Surrogate-model predictions

crystal; method; remark; work of separation W_sep [J m-2]
P63/mmc Ti3Al(10-10) on Pm-3m MgPd(111); estimated r2SCAN+rVV10; -; 3.3
Ir2Si(010) (Pnma) on a GdAlO3(001) (Pnma) substrate; estimated r2SCAN+rVV10; this method failed a lab check: work of separation; 1.82
I41md TaAs(101) on Ibam Ti6Ge5(011); estimated r2SCAN+rVV10; -; 2.96
Rh(111) (Fm-3m) on a Nb3Te(111) (Pm-3n) substrate; estimated r2SCAN+rVV10; -; 4.93
HoTl(100) (Pm-3m) on a SmSF(001) (P4/nmm) substrate; estimated r2SCAN+rVV10; this method failed a lab check: work of separation; 2.22
Nb2GaC(0001) (P63/mmc) on a NaHF2(01-12) (R-3m) substrate; estimated r2SCAN+rVV10; this method failed a lab check: work of separation; 0.64
Pt(111) (Fm-3m) on an AgYTe2(101) (P-421m) substrate; estimated r2SCAN+rVV10; this method failed a lab check: work of separation; 2.27
ZrSi2(001) (Cmcm) on a Ti3O(10-11) (P-31c) substrate; estimated r2SCAN+rVV10; -; 3.28
Ir3Ge7(110) (Im-3m) on a BaGeF6(01-12) (R-3m) substrate; estimated r2SCAN+rVV10; this method failed a lab check: work of separation; 0.57
film of Na(110) on diamond-structured C(001); estimated r2SCAN+rVV10; this method failed its lab check; 1.21
TiAlN2(001) (P4/mmm) [rock salt (100)] on a CrB(010) (Cmcm) substrate; estimated r2SCAN+rVV10; -; 6.44
TiAl(101) on MoO2(−101) (tugarinovite structure); estimated r2SCAN+rVV10; this method has passed no lab check, and failed one on pairs that react; 3.23
Au(111) (Fm-3m) on a ZrB12(100) (Fm-3m) substrate; estimated r2SCAN+rVV10; -; 2.38
Pm-3n Nb3Pt(110) on Pnma TiSi(110); estimated r2SCAN+rVV10; -; 4.74
film of Al3Sc(111) on BeO(10−10); estimated r2SCAN+rVV10; this method failed a lab check: a work of adhesion's change between two substrates; 0.63
Fm-3m YSe(100) on R-3 Pd20Te7(01-12); estimated r2SCAN+rVV10; -; 2.2